Estimated by a model fitted to DFT

compound, functional, remark, work of separation [J/m²]
Xe(100)/GaAs(100) interface, estimated r2SCAN+rVV10, -, 0.19
Im-3m W(100) on P4/mmm PdHg(110), estimated r2SCAN+rVV10, -, 3.29
Fd-3m LuRh2(100) on P63mc AlN(11-20), estimated r2SCAN+rVV10, this method failed a lab check: work of separation, 2.79
trigonal GeO2(10-10)/BaNiO3(10-10) interface, estimated r2SCAN+rVV10, -, 1.6
TiGa3(112)/Ti3AlN(100) interface, estimated r2SCAN+rVV10, -, 2.76
LaRh2(111)/TbMg(110) interface, estimated r2SCAN+rVV10, -, 2.15
ZrPtGe(101)/MoP2(010) interface, estimated r2SCAN+rVV10, -, 2.18
CoAl(100)/ZnF2(101) interface, estimated r2SCAN+rVV10, this method failed a lab check: work of separation, 2.16
AcH2(111)/Nb5Te4(100) interface, estimated r2SCAN+rVV10, -, 0.62
Ac(100)/CaMg2As2(10-11) interface, estimated r2SCAN+rVV10, this method failed a lab check: work of separation, 1.07
NdB3O6(10-1)/orthorhombic SrZrO3(010) interface, estimated r2SCAN+rVV10, -, 1.32
HoHg(110)/TaRu(101) interface, estimated r2SCAN+rVV10, -, 3.12
Nb3Al2C(100)/ScAl3(111) interface, estimated r2SCAN+rVV10, -, 3.15
ZnGa2O4(100)/Te(10-10) interface, estimated r2SCAN+rVV10, -, 0.46
TiSi2(111) [Fddd]/monoclinic MoO2(100) interface, estimated r2SCAN+rVV10, -, 1.44
RbHoO2(10-14)/ThO2(111) interface, estimated r2SCAN+rVV10, -, 0.88
LaRu2(100)/TbN(100) interface, estimated r2SCAN+rVV10, this method failed a lab check: work of separation, 2.19
Tb(10-10)/IrGe(001) interface, estimated r2SCAN+rVV10, -, 4.03
Pnma ThSe2(101) on Fm-3m BaF2(111), estimated r2SCAN+rVV10, -, 0.64
P4/mmm MnAl(001) on I-42d CuPN2(110), estimated r2SCAN+rVV10, this method failed a lab check: work of separation, 2.67
Au(111)/BaAg5(10-10) interface, estimated r2SCAN+rVV10, -, 2.05
Ir(111)/Ge(100) interface, estimated r2SCAN+rVV10, this method failed a lab check: work of separation, 3.08
NbGe2(0001)/YZn(111) interface, estimated r2SCAN+rVV10, -, 2.83
LaRh2(100)/Hf2Ge(101) interface, estimated r2SCAN+rVV10, -, 3.7
ZrRu(100)/TaRu(110) interface, estimated r2SCAN+rVV10, -, 5.27
MoP(10-11)/ZrAl3(101) interface, estimated r2SCAN+rVV10, -, 3.15
CsICl2(01-12)/Te(10-10) interface, estimated r2SCAN+rVV10, -, 0.2
Cu2ZnGeSe4(101)/tetragonal GeO2(101) interface, estimated r2SCAN+rVV10, -, 0.75
HfB12(110)/LaMg3(110) interface, estimated r2SCAN+rVV10, -, 4.01
CoSi2(110)/YZn(110) interface, estimated r2SCAN+rVV10, -, 3.01
Pd3Sn(111)/TaO2(110) interface, estimated r2SCAN+rVV10, -, 1.5
TaN(10-10) [P-62m]/YAlO3(110) interface, estimated r2SCAN+rVV10, this method failed a lab check: work of separation, 2.77